At the ML-r2SCAN+rVV10 level, Y4AlBr6 (Pbam) shows an estimated E_gap of 0.0 eV. According to ML-r2SCAN+rVV10, Ca3SnTe4 (R-3m, rhombohedral) has a bulk modulus B of 43 GPa. According to ML-r2SCAN with HSE06 band edges, WB2 on CdZnTe2(001) (remark: this method failed a lab check) has a φ_Bn of 0.6 eV. At the ML-HSE06 level, C9H12CuN4O6(11-1) (P-1, triclinic) (from the bulk band edges) shows an ionization potential of 6.9 eV. According to ML-r2SCAN+rVV10 with HSE06 band edges, the orthorhombic GeSe(001)/tetragonal CuInSe2(101) interface has a ΔE_v (film relative to the substrate) of 0.3 eV. At the ML-r2SCAN level, amorphous 74Bi2O3·26P2O5 (remark: a learned potential made the glass) shows a static dielectric constant ε_0 of 22. At the ML-r2SCAN level, Cu2PO4 (P-1, triclinic) shows a formation energy per atom of -1.5 eV/atom. According to ML-HSE06, MgTcSi62 (R3m) has an estimated E_gap of 0.7 eV. According to ML-HSE06, Bi2AlCrSe6 (C2/c) has an estimated E_gap of 1.2 eV. According to ML-DD-RSH-CAM, a Hf(V) center in YVO4 (yttrium orthovanadate) (I41/a, tetragonal) (remark: further charges may be stable) has an E(1+/0) - E_VBM of 1.6 eV. According to ML-r2SCAN+rVV10 with HSE06 band edges, Pnna BiTaO4(110) on P-3m1 ZrSe2(0001) has a ΔE_v (film relative to the substrate) of -1.6 eV. According to ML-r2SCAN+rVV10, the (010) surface of Y2Cu5Bi (Amm2) has an E_surf of 1.3 J m⁻². According to ML-r2SCAN+rVV10, a-Hf0.77Si0.23O1.405N0.396 (remark: a learned potential made the glass) has a mass per unit volume of 8.2 g cm⁻³. According to an ML model of the study of a defect (r2SCAN, against HSE06's band edges), a P(S) center in LiZn3InS5 (P1, triclinic) (remark: further charges may be stable) has an energy of formation of the defect with the Fermi energy at the gap centre, in the growth limit that favours it of 1.0 eV. At the ML-r2SCAN level, an isolated Nb solute atom in Ag (silver) (Fm-3m, cubic) shows a solution enthalpy referenced to the pure solute element of 1.8 eV. At the ML-r2SCAN+rVV10 level, Pb(111) on PbWO4(001) (scheelite structure) (remark: this method failed a lab check) shows an ideal work of separation of 0.3 J m⁻². According to ML-HSE06, a V(Sb) center in Th3P4-type Th3Sb4 (remark: further charges may be stable) has an E(1+/0) - E_VBM of 0.3 eV. According to ML-r2SCAN+rVV10, K3Fe2SbAsSe7 (P63mc, hexagonal) has an average LTC at 300 K excluding isotope scattering, from r2SCAN Boltzmann transport calculations of 0.5 W/m-K. At the ML-r2SCAN+U level, MoSn2O4 (P42/mbc, tetragonal) shows a formation energy per atom of -1.7 eV/atom. At the ML-HSE06 level, a Nb(Hf) center in SrDy2HfO6 (R3, rhombohedral) (remark: further charges may be stable; 4f levels left out) shows an E(1+/0) - E_VBM of 4.2 eV. According to ML-r2SCAN+rVV10, Pb2SiS4 (P21/c) has a m_h* of 1.5 m₀. According to ML-HSE06, a H(i) center in GeSb2Te4 (GST124) (R3m, rhombohedral) (remark: further charges may be stable) has an E(1+/0) - E_VBM of 0.3 eV. At the ML-r2SCAN level, amorphous 51ZnO·43SnO2·6ZrO2 (remark: a learned potential made the glass) shows a static dielectric constant ε_0 of 15. At the ML-r2SCAN level, amorphous Al2O3 with a CaNb metal gate (remark: a learned potential made the glass) shows an unrelaxed work of separation of 2.6 J m⁻². At the ML-r2SCAN level, SrCaYAsO6 (Cm, monoclinic) shows an estimated E_gap of 4.4 eV. At the ML-HSE06 with spin–orbit coupling level, In0.0625Al0.9375Sb/AlP on InAs(001) (remark: this method failed a lab check) shows a ΔE_c (second layer relative to the first layer) of -0.9 eV. At the ML-r2SCAN+rVV10 level, a neutral V(Te) center in ScInTe3 (C2/m, monoclinic) (Te-rich growth conditions) shows an E_f of 1.5 eV. At the ML-r2SCAN+rVV10 level, amorphous 36.8La2O3·52.9HfO2·10.3Ga2O3 (remark: a learned potential made the glass) shows a ΔE_form of -3.5 eV/atom. At the ML-r2SCAN+rVV10 level, a-Ga43B21C7H29 (density 2.195 g/cm³) (remark: a learned potential made the glass) shows a modulus of elasticity in tension of 120 GPa. At the ML-r2SCAN+rVV10 level, a (100)-oriented surface of CaGa2Se4 (calcium selenogallate) (I-4, tetragonal) shows an ionization potential of 6.2 eV. According to ML-r2SCAN+rVV10, CrSi2-type TaGe2(0001) on an orthorhombic BaMgF4(010) substrate (remark: this method failed a lab check) has an ideal work of separation of 0.6 J m⁻². At the ML-r2SCAN level, TiRh3 in contact with InP(110) shows a specific interfacial energy of 0.0 J m⁻².